Predictions of a model fitted to DFT for known or invented materials.

non-crystalline HfLaYBON (16.9 at.% Hf, 12.1 at.% La, 7.6 at.% Y, 3.6 at.% B, 41.9 at.% O and 17.9 at.% N) by ML-r2SCAN+rVV10 (remark: a learned potential made the glass) → Young's modulus 105 GPa
Au (001) on top of rock salt-type VC (110) by ML-r2SCAN+rVV10 (remark: this method failed a lab check) → separation work 2.7 J/m2
Ti$_{2}$Ga/4H-SiC (000$\bar{1}$) by ML-r2SCAN with HSE06 band edges (remark: this method failed a lab check) → n-type Schottky barrier height 0.9 eV
bcc Ca, dilute-limit Pt incorporation by ML-r2SCAN meta-GGA → solution energy relative to the elemental solute -1.4 eV
Si0.84375Ge0.15625/Si0.8125Sn0.1875 on Si(001) by ML-HSE06 with spin–orbit coupling (remark: this method failed a lab check) → valence band offset E$_{v}$(first layer) − E$_{v}$(second layer) -0.5 eV
interface of β-Ga$_{2}$O$_{3}$ with β-AlIn$_{0.25}$Ga$_{0.75}$O$_{3}$, ($\bar{2}$01) orientation, at the in-plane lattice constant of β-Al$_{1.5}$Ga$_{0.5}$O$_{3}$ by an ML model of a dielectric-dependent hybrid with spin–orbit coupling (remark: this method failed a lab check) → conduction band offset E$_{c}$(second layer) − E$_{c}$(first layer) 0.6 eV
HfTaSn [I4/mmm] by ML-r2SCAN meta-GGA → average linear thermal expansion coefficient at 300 K 7 ×10⁻⁶ K⁻¹
K₃Ba₂US₆ [No. 12] by ML-r2SCAN+rVV10 → CBM effective mass 9 m₀
ScNa₆N₄(0 0 1) surface [No. 6] by ML-RPBE → RPBE adsorption energy of O 0.0 eV
Ga$_{5}$Bi$_{3}$ [I4/mcm] by ML-r2SCAN+rVV10 (remark: without LO-TO splitting) → top zone-centre optical mode 170 1/cm
HfZr$_{3}$Zn$_{8}$Pd$_{6}$Pt$_{5}$ [P4/mmm] by ML-GGA-PBEsol → predicted electronic band gap 0.0 eV
film of VCo on amorphous SiO$_{2}$ by ML-r2SCAN meta-GGA (remark: a learned potential made the glass) → unrelaxed work of adhesion 1.5 J/m2
Ca2Mg3V2Zn5Co3 [P3m1] by ML-r2SCAN meta-GGA → enthalpy of formation -0.1 eV/atom
SmAu₂Ga₂ [No. 139] by ML-r2SCAN meta-GGA (remark: 4f levels left out) → predicted electronic band gap 0.0 eV
CdAu$_{2}$SnS$_{4}$ [Pmma] by ML-HSE06 hybrid DFT → predicted electronic band gap 1.2 eV
Gd$_{3}$PtO$_{6}$ [Pmn2$_{1}$] by ML-r2SCAN meta-GGA (remark: without LO-TO splitting) → top zone-centre optical mode 640 1/cm
Ti$_{3}$Cu$_{4}$/AlGaN$_{2}$ (0001) by ML-r2SCAN meta-GGA → interface energy -0.4 J/m2
non-crystalline Te-Ge-Sb (22 at.% Ge and 13 at.% Sb, balance Te) by ML-r2SCAN+D3 (remark: a learned potential made the glass) → energy of formation per atom 0.0 eV/atom
Na4Sr3Y(CO3)4SeF3 [Pmm2] by ML-rev-vdW-DF2 → enthalpy of formation -2.4 eV/atom
Al$_{2}$ZrO$_{5}$ [Pmmn] by ML-r2SCAN, quasi-harmonic to first order → mean linear thermal expansion coefficient at 300 K from r2SCAN 8 ×10⁻⁶ K⁻¹
SiPO$_{3}$N(1$\bar{1}$1) [P1] by ML-r2SCAN meta-GGA → γ$_{surf}$ 1.6 J/m2
MnFeAl$_{2}$ [I4/mmm], neutral vacant iron site, Fe-rich by ML-r2SCAN meta-GGA → formation energy E$_{f}$ 1.1 eV
TaAs (001)/GaSb (110) interface by ML-r2SCAN+rVV10 (remark: this method failed a lab check) → ideal work of separation (W$_{sep}$) 2.8 J/m2
Cs2Rb3SnAs3 [P21/c], temperature: 300 by ML-r2SCAN+rVV10 → isotopically pure average lattice thermal conductivity at 300 K (r2SCAN, BTE) 0.31 W/(m K)
La$_{3}$Hf$_{4}$Mg$_{8}$Sc [P4mm] by ML-r2SCAN meta-GGA → predicted electronic band gap 0.0 eV
Sc$_{2}$S$_{2}$IBr [Pmm2] by ML-r2SCAN+rVV10 → CBM effective mass 1.5 m₀
Ni7Al3 [C2/m], (31-1) surface by ML-RPBE → RPBE adsorption energy of C 2.1 eV
WP$_{4}$ [P1] by ML-HSE06 hybrid DFT → predicted electronic band gap 0.4 eV
interface of AlGaSb (Al content 6.25%) with GaSb, (001) orientation, at the in-plane lattice constant of InAs$_{0.875}$P$_{0.125}$ by ML-HSE06 with spin–orbit coupling (remark: this method failed a lab check) → valence band offset E$_{v}$(first layer) − E$_{v}$(second layer) 0.0 eV
SrLa$_{2}$As$_{2}$ [P4/mbm] by ML-r2SCAN+rVV10 → predicted electronic band gap 0.0 eV
Pd$_{2}$CuAg(02$\bar{2}$1) [R$\bar{3}$m] by ML-r2SCAN meta-GGA → energy of hydrogen adsorption with the regularized-restored SCAN (r²SCAN) functional -0.5 eV
non-crystalline Te-Ge-Si-Se (17 at.% Ge, 11 at.% Si and 7 at.% Se, balance Te) by ML-HSE06 hybrid DFT (remark: a learned potential made the glass) → predicted band gap (tail states excluded) 1.4 eV